Machine-learning estimates, not calculations

Q: What does ML-estimated r2SCAN+rVV10 give for bcc Na(110)/orthorhombic SrNbO$_{3}$(010)?
A: The work of separation W$_{sep}$ is 0.6 J/m2.

Q: What does ML-estimated r2SCAN+rVV10 give for fcc Pd(111)/cubic TaIr$_{3}$(111)?
A: The work of separation W$_{sep}$ is 5.02 J/m2.

Task: estimate the ML-estimated r2SCAN+rVV10 result for R-3m PtCoO2(01-12) on P4/mmm MnPt(101).
Answer: work of separation W$_{sep}$ 2.59 J/m2

Task: estimate the ML-estimated r2SCAN+rVV10 result for tetragonal AlInAs$_{2}$(001) [zincblende (100)]/tetragonal Bi$_{2}$OS$_{2}$(001).
Answer: work of separation W$_{sep}$ 0.63 J/m2

Q: What does ML-estimated r2SCAN+rVV10 give for Fm-3m ScSe(100) on R-3m Ti5Al2C3(0001)?
A: The work of separation W$_{sep}$ is 2.46 J/m2.

Task: estimate the ML-estimated r2SCAN+rVV10 result for hexagonal LaZn$_{5}$(10$\bar{1}$0)/orthorhombic CaZrO$_{3}$(100) (remark: this method failed a lab check: work of separation).
Answer: work of separation W$_{sep}$ 1.78 J/m2

Task: estimate the ML-estimated r2SCAN+rVV10 result for orthorhombic W$_{2}$C(111)/bcc Mo(110).
Answer: work of separation W$_{sep}$ 5.07 J/m2

Task: estimate the ML-estimated r2SCAN+rVV10 result for orthorhombic Y$_{4}$C$_{5}$(010)/hexagonal Pd$_{2}$Si(0001).
Answer: work of separation W$_{sep}$ 2.89 J/m2

Q: What does ML-estimated r2SCAN+rVV10 give for bcc Nb(110)/cubic Sc$_{3}$InN(110)?
A: The work of separation W$_{sep}$ is 2.39 J/m2.

Task: estimate the ML-estimated r2SCAN+rVV10 result for P4/mcc NbTe4(100) on I4/mmm Pt2Si(101).
Answer: work of separation W$_{sep}$ 1.2 J/m2

Q: What does ML-estimated r2SCAN+rVV10 give for perovskite Ti$_{3}$AlC(100)/MAX-phase Zr$_{2}$InN(0001)?
A: The work of separation W$_{sep}$ is 4.01 J/m2.

Q: What does ML-estimated r2SCAN+rVV10 give for P63/mmc Be(0001) on P63/mmc Zr3Al3C5(0001)?
A: The work of separation W$_{sep}$ is 2.63 J/m2.

Q: What does ML-estimated r2SCAN+rVV10 give for Fd-3m TiW(110) [bcc (110)] on C2/m Al2O3(100) (remark: this method failed a lab check: work of separation)?
A: The work of separation W$_{sep}$ is 1.17 J/m2.

Task: estimate the ML-estimated r2SCAN+rVV10 result for tetragonal InBi(001)/rock-salt NaH(100) (remark: this method failed a lab check: work of separation).
Answer: work of separation W$_{sep}$ 0.31 J/m2

Task: estimate the ML-estimated r2SCAN+rVV10 result for hexagonal Zr$_{5}$Ge$_{3}$(10$\bar{1}$0)/fluorite CaF$_{2}$(110) (remark: this method failed a lab check: work of separation).
Answer: work of separation W$_{sep}$ 1.28 J/m2

Task: estimate the ML-estimated r2SCAN+rVV10 result for tetragonal NbPd$_{3}$(112)/hexagonal Tb(10$\bar{1}$0).
Answer: work of separation W$_{sep}$ 3.37 J/m2

Task: estimate the ML-estimated r2SCAN+rVV10 result for cubic LaB$_{6}$(111)/orthorhombic BaPbO$_{3}$(110) (remark: this method failed a lab check: work of separation).
Answer: work of separation W$_{sep}$ 3.11 J/m2

Task: estimate the ML-estimated r2SCAN+rVV10 result for Pa-3 PdAs2(111) on Fm-3m PbSe(111) (remark: this method failed a lab check: work of separation).
Answer: work of separation W$_{sep}$ 0.94 J/m2

Q: What does ML-estimated r2SCAN+rVV10 give for tetragonal MoSi$_{2}$(101)/ε-GaSe(0001) (remark: this method failed a lab check: work of separation)?
A: The work of separation W$_{sep}$ is 0.33 J/m2.

Task: estimate the ML-estimated r2SCAN+rVV10 result for rhombohedral RbHoS$_{2}$(0001)/orthorhombic Ag$_{2}$BaSnS$_{4}$(010).
Answer: work of separation W$_{sep}$ 0.28 J/m2

Task: estimate the ML-estimated r2SCAN+rVV10 result for cubic DyH$_{2}$(111)/rhombohedral GeSb$_{2}$Te$_{4}$(0001) (remark: this method failed a lab check: work of separation).
Answer: work of separation W$_{sep}$ 0.99 J/m2

Q: What does ML-estimated r2SCAN+rVV10 give for Pnma Sb2S3(100) on P-43m Cu3TaS4(110)?
A: The work of separation W$_{sep}$ is 0.46 J/m2.

Q: What does ML-estimated r2SCAN+rVV10 give for antiperovskite Ti$_{3}$AlN(110)/tetragonal AuI(001) (remark: this method failed a lab check: work of separation)?
A: The work of separation W$_{sep}$ is 2.05 J/m2.

Q: What does ML-estimated r2SCAN+rVV10 give for hexagonal LaGa$_{2}$(0001)/orthorhombic Cu$_{3}$Sn(021)?
A: The work of separation W$_{sep}$ is 2.35 J/m2.